Approximate values from a learned model:

With ML-r2SCAN+rVV10 with HSE06 band edges, we obtain for RuAl(110) on a M′-fergusonite-structured YTaO$_4$(010) substrate an electron Schottky barrier of 1.18 eV. Calculations on single-layer PdS$_2$ contacted by NbS$_2$ with ML-r2SCAN+rVV10 with HSE06 band edges (remark: this method failed a lab check) yield an electron Schottky barrier of 1.66 eV. Calculations on the (021) surface of Zr$_2$Sr$_2$GeO$_8$ (Cm, no. 8) with ML-r²SCAN yield an ionization potential of 5.56 eV. With ML-r2SCAN+D3, we obtain for a-Se-La-Sb (9 at.% La and 3 at.% Sb, balance Se) (remark: a learned potential made the glass) an energy of formation of -0.15 eV per atom. Calculations on the cesium yttrium scandium telluride Cs$_3$YSc$_2$Te$_6$ (C2/m, no. 12) with ML-r²SCAN (remark: without LO-TO splitting) yield a highest Γ-point phonon frequency of 217 1/cm. With ML-r²SCAN, we obtain for Sr$_2$Y$_3$Ni$_5$Ge$_{10}$Pd$_2$Pt$_3$ (Cmm2, no. 35) a bulk modulus K of 115 GPa. With ML-r²SCAN, we obtain for RhPb2 on AlGaN2(000-1) an interfacial energy of 2.01 J/m2. Calculations on ordered Ba$_{0.25}$Ca$_{0.75}$H$_2$ (P2$_1$/c, no. 14) with ML-r²SCAN yield an electron band mass of 0.83 m_0. With ML-r2SCAN+rVV10 with HSE06 band edges, we obtain for Cu(111) on a zinc blende-structured BP(110) substrate an electron Schottky barrier of 1.29 eV. Calculations on the (100) surface of strontium yttrium nickel oxide SrYNiO$_4$ (I4mm, no. 107) with ML-RPBE yield a RPBE adsorption energy of OOH of 3.28 eV. Calculations on the manganese fluoride Mn$_3$F$_8$ (Cmmm, no. 65) with ML-r2SCAN+U yield a G of 28.8 GPa. With ML-r2SCAN+rVV10, we obtain for the (100) surface of Ca$_{35}$Sr$_5$Te$_{16}$As$_{16}$ (Cmce, no. 64) (from the bulk band edges) an ionization potential of 4.05 eV. With ML-r²SCAN, we obtain for RhAl$_3$Se$_4$I$_2$O$_{19}$ (Pc, no. 7) a static k value of 8.3. Calculations on a film of TiSb$_2$ on AlN(10$\bar{1}$0) with ML-r2SCAN with HSE06 band edges (remark: this method failed a lab check) yield an electron Schottky barrier of 2.24 eV. With ML-r²SCAN, we obtain for the (10$\bar{1}$) surface of metavariscite AlPO$_4$·2H$_2$O an ionization potential of 7.39 eV. Calculations on NiAl(110) on a zircon-structured YVO$_4$(110) substrate with ML-r2SCAN+rVV10 (remark: this method failed a lab check) yield a W$_{sep}$ of 0.79 J/m2. Calculations on the IrMo/amorphous Al$_2$O$_3$ interface with ML-r²SCAN (remark: a learned potential made the glass; this method failed a lab check) yield a metal gate effective work function of 4.39 eV. Calculations on MnO2 (Pmc21) with ML-HSE yield an electronic contribution to the dielectric constant of 7.53. Calculations on diffusion of interstitial Cu in MnCu$_3$ intermetallic (Pm$\bar{3}$m, no. 221) (path: the easiest) with ML-r2SCAN on a learned potential's paths yield a migration barrier of 0.12 eV. With ML-r2SCAN with HSE06 band edges, we obtain for a film of HfCo on β-Ga$_2$O$_3$(100) (remark: this method failed a lab check) an electron Schottky barrier of 0.05 eV. With ML-r²SCAN, we obtain for the neutral point defect Va$_\text{Ge}$ in sodium germanide Na$_5$Ge$_3$ (P6$_3$/mcm, no. 193) (Ge-rich regime) a formation energy of 0.82 eV. With ML-r2SCAN+rVV10, we obtain for a film of TiRu(110) on InAs(110) (remark: this method failed a lab check) a W$_{sep}$ of 2.44 J/m2. With ML-r2SCAN+U+rVV10, we obtain for CrSi$_2$O$_7$ (P2/c, no. 13) a bulk modulus K of 29.6 GPa. Calculations on the potassium silver calcium bromide K$_2$AgCaBr$_5$ (Cmc2$_1$, no. 36) with ML-r2SCAN+rVV10 yield a m$_h$ of 2.82 m_0.